crystal, symmetry, system, method, remark, result
Sc, P6_3/mmc, dilute Fe dopant, ML-r²SCAN, -, solution energy E_sol (elemental solute reference) 0.77 eV
melt-quenched amorphous Ge0.69Y0.31O1.84, -, -, ML-r²SCAN, a learned potential made the glass, static dielectric constant ε_0 10.9
melt-quenched amorphous Na0.45Si0.28B0.27O1.19, -, -, ML-r2SCAN+rVV10, a learned potential made the glass, density (d) 2.30 g/cm3
Ho2AuIn16(0001) surface, R3m, -, ML-r²SCAN, -, E_surf 0.45 J/m^2